Estimated by a model fitted to DFT

SiC in P63mc, interstitial arsenic diffusion, 4H, charge +1; surrogate r2SCAN; energy barrier for diffusion (excluding formation): 2.35 eV
ZrO2 in P42/nmc, vacancy-mediated N_O (V_O partner) with charge -1, tetragonal; ML-r2SCAN; migration enthalpy: 2.3 eV
ZnTe, interstitially diffusing Co carrying total charge +3, zinc-blende; ML-predicted r2SCAN; migration energy: 0.82 eV
In2O3 in Ia-3, vacancy-mediated Cl diffusion, bixbyite, on O's site, paired with a vacancy of O, charge +1; surrogate HSE06; migration enthalpy: 2.75 eV
ZrSiO4, C_int(+4), zircon-type; ML-r2SCAN; migration barrier: 1.96 eV
ZnSe in F-43m, Ge hopping via vacancies, zinc-blende, on Zn's site, paired with a vacancy of Zn, charge 0; ML-estimated r2SCAN; migration barrier: 1.79 eV
CdTe in F-43m, Si_Te-V_Te pair [0], zinc-blende; ML-HSE06; energy barrier for diffusion (excluding formation): 1.35 eV
zinc-blende ZnS, I(i) with charge -1; ML-estimated r2SCAN; migration barrier: 0.67 eV
TiO2 in I41/amd, +2 state of Ba interstitial, anatase; ML-predicted r2SCAN; activation energy for migration: 1.14 eV
Cu2O, Ge on interstitial sites in the 0 charge state, cuprite; ML-r2SCAN; migration barrier: 0.56 eV
Y2O3, Cu interstitial, q = +2, bixbyite; ML-r2SCAN; kinetic barrier to long-range diffusion: 0.89 eV
orthorhombic Si2N2O, interstitial Te atom, q = +2; surrogate r2SCAN; activation energy for migration: 0.98 eV
GeO2 in P3121, interstitial As diffusion, α-quartz, charge +1; estimated HSE06; migration barrier: 0.98 eV
CaF2 in Fm-3m, Ni_Ca–V_Ca complex in the 0 charge state, fluorite-type; ML-r2SCAN; energy barrier for diffusion (excluding formation): 2.17 eV
hexagonal La2O3, interstitial Au atoms, q = +3; estimated HSE06; hopping barrier for long-range diffusion: 1.37 eV
α-Al2O3, I_O + V_O complex with charge +3; estimated r2SCAN; long-range migration barrier: 2.87 eV
fluorite-type CoSi2, Cr_Co–V_Co complex; estimated r2SCAN; migration enthalpy: 2.54 eV
HfO2 in P21/c, interstitial Cr diffusion, monoclinic, charge +2; ML-estimated r2SCAN; migration energy: 2.85 eV
C in Fd-3m, interstitial W atoms, q = +2, diamond-cubic; surrogate r2SCAN; migration barrier: 3.59 eV